Estimates only: a machine-learned model predicted what each named method would give, and no value below is a calculation or measurement. Some random noise has been added.

System: C on Si's site next to P on Si's site in zinc-blende SiGe (F-43m, an ordered alloy); functional: ML-predicted DFT-HSE06; binding energy of the complex (positive means attraction) for neutral pair from neutral constituents: 0.6 eV.
ML-predicted DFT-HSE06 predicts the pair binding energy for neutral defects (> 0 is attractive) for the H–Ge complex (H_O–Ge_Sc) in cubic scandium oxide (Ia-3) to be about 2.1 eV.
We report the ML-predicted DFT-HSE06 binding energy of the complex (positive if bound) for neutral pair from neutral constituents for the (Niᵢ + Mnᵢ) complex in zincblende Si₀.₅Ge₀.₅ (an ordered alloy) as 0.94 eV.
The short answer is that the ML-predicted DFT-HSE06 binding energy of the complex (neutral pair from neutral constituents, positive means attraction) for Si on Mo's site next to Te on S's site in 2H-MoS2 (P63/mmc) is about 0.50 eV.
The ML-predicted DFT-HSE06 result for the attachment energy (one extra neutral interstitial joining a neutral cluster, positive if bound) of interstitial Cu held at the Se3V complex in diamond-cubic Ge (Fd-3m) is 2.10 eV.
At the ML-predicted DFT-HSE06 level, the E<sub>b</sub> (energy released on pairing) for neutral pair from neutral constituents for the Ru–Pt complex (Ru<sub>Zn</sub>–Pt<sub>i</sub>) in wurtzite ZnO is 1.71 eV.
For the (Co_i + As_Sc) complex in C-type Sc2O3, the pair binding energy (neutral pair from neutral constituents, positive if bound) at the ML-predicted DFT-HSE06 level of theory is 2.5 eV.
